A fitted model's guesses for known or invented materials (not calculations):

Within ML-r²SCAN, Ti$_{3}$Mn$_{2}$Ga$_{6}$ (Pmmn) is found to have a shear modulus G of 71 GPa.
Within ML-r²SCAN, La$_{2}$Pd$_{4}$In$_{3}$Si (P-4m2) is found to have a plasma frequency of 4.0 eV.
Li(110) deposited on LaScO$_{3}$(010) (orthorhombic perovskite structure) was studied in ML-r2SCAN+rVV10 (remark: this method failed a lab check), where its work of separation equals 2.0 J m⁻².
a crystalline Zr$_{3}$Tl gate electrode on HfO$_{2}$ was studied in ML-r²SCAN (remark: a learned potential made the glass), where its unrelaxed work of adhesion equals 3.4 J m⁻².
Within ML-r²SCAN, a (001)-oriented K$_{2}$SrIn$_{7}$ surface (Cmcm) is found to have a vacuum work function of 2.9 eV.
Tl in the Ag matrix (T = 550 K) was studied in ML-r²SCAN, where its grain boundary segregation free energy equals -0.2 eV.
a-Se$_{0.63}$S$_{0.16}$Si$_{0.11}$Ge$_{0.1}$ was studied in ML-r2SCAN+D3 (remark: a learned potential made the glass), where its E$_{form}$ equals -0.2 eV/atom.
Within ML-r²SCAN, a TiSb gate electrode on SiO$_{2}$ (remark: a learned potential made the glass) is found to have an unrelaxed work of adhesion of 0.3 J m⁻².
Within ML-r2SCAN with HSE06 band edges, the HfGe$_{2}$/3C-SiC(110) interface (remark: this method failed a lab check) is found to have a Schottky barrier Φ$_{n}$ of 0.6 eV.
Cr(110) deposited on CdF$_{2}$(111) (fluorite structure) was studied in ML-r2SCAN+rVV10 with HSE06 band edges, where its Schottky barrier Φ$_{n}$ equals 0.2 eV.
Lu$_{3}$Ga$_{5}$O$_{12}$ garnet was studied in ML-GW (G₀W₀@r2SCAN), where its predicted bandgap equals 6.0 eV.
Within ML-HSE06+SOC, ZnO/In$_{0.1875}$Al$_{0.8125}$N (substrate: ZnO(10−10)) (remark: this method failed a lab check) is found to have a valence band offset (ZnO relative to In$_{0.1875}$Al$_{0.8125}$N) of 0.3 eV.
CuZn(110) deposited on PtCoO$_{2}$(01−12) (delafossite structure) was studied in ML-r2SCAN+rVV10 (remark: this method failed a lab check), where its work of separation equals 2.1 J m⁻².
Within ML-r2SCAN+rVV10, orthorhombic BaZnOS(010) with a tetragonal CuAu(110) overlayer (remark: this method failed a lab check) is found to have a work of separation of 0.9 J m⁻².
a cubic SrN$_{2}$O$_{6}$(110)/rhombohedral CdCl$_{2}$(0001) heterostructure was studied in ML-r2SCAN+rVV10 with HSE06 band edges, where its valence band offset (SrN$_{2}$O$_{6}$ relative to CdCl$_{2}$) equals -0.3 eV.
TaTi7Bi3O21 (R3) was studied in ML-r²SCAN, where its shear modulus G equals 62 GPa.